Surrogate-model predictions for possibly hypothetical materials (not calculations):

Calculations on ZnMn2O6 (Cmce, no. 64) with ML-r2SCAN+U+rVV10 yield a hole mass of 3.3 mₑ.
With ML-r2SCAN+rVV10, we obtain for BaAl2Br8 (Ama2, no. 40) a hole mass of 5.0 mₑ.
With ML-r2SCAN+rVV10, we obtain for K2TlGaI4 (P2/m, no. 10) a hole mass of 1.91 mₑ.
With ML-r2SCAN+U, we obtain for NiHf(VO4)2 (R3, no. 146) a hole mass of 6.6 mₑ.
Calculations on LiPb2InBr6 (R3) with ML-r2SCAN+rVV10 yield a hole mass of 1.73 mₑ.
Calculations on BaCa4Bi3AtO9 (P63) with ML-r2SCAN meta-GGA yield a hole mass of 2.10 mₑ.
Calculations on BaBi2O4 (R-3m, no. 166) with ML-r2SCAN+rVV10 yield a hole mass of 2.14 mₑ.
With ML-r2SCAN+rVV10, we obtain for K2TcBr6 (P2_1/c, no. 14) a hole mass of 4.1 mₑ.
Calculations on SrLaInS4 (Pnma, no. 62) with ML-r2SCAN meta-GGA yield a hole mass of 1.20 mₑ.
With ML-r2SCAN meta-GGA, we obtain for CsIrTeO6 (Imma, no. 74) a hole mass of 2.31 mₑ.
With ML-r2SCAN meta-GGA, we obtain for YWO4Cl (P-1) a hole mass of 1.84 mₑ.
Calculations on Cu3NiPd2O6 (I4_122, no. 98) with ML-r2SCAN meta-GGA yield a hole mass of 3.5 mₑ.
With ML-r2SCAN+U, we obtain for GeVCrO6 (Pc, no. 7) a hole mass of 4.8 mₑ.
Calculations on LaAg3Se3 (R-3, no. 148) with ML-r2SCAN meta-GGA yield a hole mass of 0.87 mₑ.
Calculations on AlIn3GaB3Se12 (P-1, no. 2) with ML-r2SCAN meta-GGA yield a hole mass of 2.16 mₑ.
Calculations on Cs2KHTe (P4/mmm, no. 123) with ML-r2SCAN+rVV10 yield a hole mass of 1.15 mₑ.
With ML-r2SCAN meta-GGA, we obtain for BaZrS3 (P4/mbm, no. 127) a hole mass of 1.02 mₑ.
With ML-r2SCAN+U, we obtain for Sc2AlCrO6 (R3, no. 146) a hole mass of 8.8 mₑ.
Calculations on C10H12AgF3Ba2O2 (P-1, no. 2) with ML-r2SCAN+rVV10 yield a hole mass of 6.7 mₑ.
Calculations on ordered Ba0.75Sr0.25S (Cmmm, no. 65) with ML-r2SCAN+rVV10 yield a hole mass of 0.93 mₑ.
Calculations on C8H23AgN2O5 (P-1, no. 2) with ML-r2SCAN+rVV10 yield a hole mass of 9.1 mₑ.
With ML-r2SCAN+rVV10, we obtain for ordered Cs0.5Na0.5Zn2P (I-4m2, no. 119) a hole mass of 0.44 mₑ.
With ML-r2SCAN+U, we obtain for Cs3Cr2I9 (R-3c, no. 167) a hole mass of 1.42 mₑ.
Calculations on SrAcAlTiO6 (Cmce, no. 64) with ML-r2SCAN meta-GGA yield a hole mass of 1.89 mₑ.
Calculations on ordered Ho2Te1.5Se1.5 (P6/m, no. 175) with ML-r2SCAN meta-GGA yield a hole mass of 0.52 mₑ.
With ML-r2SCAN+rVV10, we obtain for SrUCdIn2PoO7 (P-1, no. 2) a hole mass of 1.30 mₑ.
With ML-r2SCAN meta-GGA, we obtain for BaLa2O4 (P2_1, no. 4) a hole mass of 4.1 mₑ.
With ML-r2SCAN+U, we obtain for LiCr5Si8O24 (C2, no. 5) a hole mass of 14.6 mₑ.
Calculations on RbPa3O8 (P-3m1, no. 164) with ML-r2SCAN+rVV10 yield a hole mass of 2.07 mₑ.
Calculations on C12H11Ag2CdNOS (P-1) with ML-r2SCAN+rVV10 yield a hole mass of 4.2 mₑ.
With ML-r2SCAN meta-GGA, we obtain for MgAl2Ta2O9 (Cc, no. 9) a hole mass of 3.8 mₑ.
With ML-r2SCAN+rVV10, we obtain for Li2AcBiTe4 (P2/m) a hole mass of 0.65 mₑ.